Estimated by a model fitted to DFT

Calculations on RbTmS2(0001) deposited on hexagonal Si3N4(0001) with ML-r²SCAN+rVV10 yield a work per unit area to separate the interface into two free surfaces of 0.74 J m⁻². Calculations on MgPd(110) deposited on HgCdTe2(001) [zincblende (100)] with ML-r²SCAN+rVV10 (remark: this method failed a lab check: work of separation) yield a work per unit area to separate the interface into two free surfaces of 1.21 J m⁻². Calculations on Mg(0001) on MgCO3(10−14) (calcite structure) with ML-r²SCAN+rVV10 (remark: this method failed a lab check: a work of adhesion's change between two substrates) yield a reversible work per unit area to separate the interface into two free surfaces of 0.37 J m⁻². With ML-r²SCAN+rVV10, we obtain for a film of Pt(111) on ZrSi(210) (remark: this method has passed no lab check, and failed one on pairs that react) a reversible work per unit area to separate the interface into two free surfaces of 4.68 J m⁻². Calculations on Li(110) on BaF2(111) (fluorite structure) with ML-r²SCAN+rVV10 (remark: this method failed a lab check: a work of adhesion's change between two substrates) yield a reversible work per unit area to separate the interface into two free surfaces of 0.58 J m⁻². With ML-r²SCAN+rVV10, we obtain for CsCuO(100) deposited on NdBO3(101) a work per unit area to separate the interface into two free surfaces of 0.9 J m⁻². Calculations on Cu(100) deposited on Sr2Ge(001) with ML-r²SCAN+rVV10 (remark: this method failed a lab check: work of separation) yield a work per unit area to separate the interface into two free surfaces of 1.64 J m⁻². Calculations on NdGaO3(001) deposited on NaHF2(11-20) with ML-r²SCAN+rVV10 yield a work per unit area to separate the interface into two free surfaces of 1.15 J m⁻². Calculations on Co2MnSi(111) deposited on Ti3Al(0001) with ML-r²SCAN+rVV10 yield a work per unit area to separate the interface into two free surfaces of 4.65 J m⁻². With ML-r²SCAN+rVV10, we obtain for I4/mcm Ta2B(211) on Im-3m Mo(110) a work per unit area to separate the interface into two free surfaces of 5.34 J m⁻². With ML-r²SCAN+rVV10, we obtain for V2AlC(10-10) deposited on YGe(001) a work per unit area to separate the interface into two free surfaces of 1.53 J m⁻². Calculations on Ta(100) deposited on Nb2B3(111) with ML-r²SCAN+rVV10 yield a work per unit area to separate the interface into two free surfaces of 4.44 J m⁻². Calculations on ScB12(111) deposited on Mg(0001) with ML-r²SCAN+rVV10 yield a work per unit area to separate the interface into two free surfaces of 4.17 J m⁻². With ML-r²SCAN+rVV10, we obtain for WC(10-10) deposited on LaPd3(110) a work per unit area to separate the interface into two free surfaces of 3.42 J m⁻². Calculations on W2C(010) deposited on YGe(111) with ML-r²SCAN+rVV10 yield a work per unit area to separate the interface into two free surfaces of 3.42 J m⁻². With ML-r²SCAN+rVV10, we obtain for Pmmn RuB2(110) on Fd-3m NdPt2(100) a work per unit area to separate the interface into two free surfaces of 3.25 J m⁻².